Calculated results with some random noise added

According to approximate DFT-r2SCAN, P_{i} diffusion in α-quartz silicon(IV) oxide (q = +1) (remark: The lowest form's or the saddle's largest moves, in the smaller cell and then in HSE06, add up to over 0.8 Å, so HSE06's value is less sure) has an E_m along [0 0 1] of 1.19 eV. At the approximate DFT-HSE06 level, C on N's site next to O on N's site in Si2N2O in Cmc21 (remark: C_N–O_N(0) has rearranged away from the named sites) shows a complex binding energy (positive means attraction) for neutral pair from neutral constituents of 2.81 eV.